Values estimated by a neural network:

compound & functional & remark & hole barrier from the first layer into the second [eV] \\
\hline
In0.125Ga0.875As0.25Sb0.75/GaAs0.5Sb0.5 on InP(001) & ML-HSE06 + spin-orbit coupling & this method failed a lab check & 0.3 \\
junction between Zn$_{0.25}$Cd$_{0.375}$Mg$_{0.375}$S and AlGaSb (Al fraction 0.125) grown on Zn$_{0.5625}$Cd$_{0.4375}$Se(001) & ML-HSE06 + spin-orbit coupling & this method failed a lab check & -2.4 \\